# Neural-network predictions for possibly hypothetical materials (not simulated directly)

We ran ML-r²SCAN on a learned potential's paths on sodium vacancy migration in TaNa3O4 in C2/c, no. 15 (ion charge: 1, path: the easiest) and found that its migration energy ΔEm is 0.43 eV. We ran ML-r²SCAN on a learned potential's paths on sodium vacancy migration in NbTaNa2O6 in R3, no. 146 (ion charge: 1, path: the easiest) and found that its migration energy ΔEm is 1.04 eV.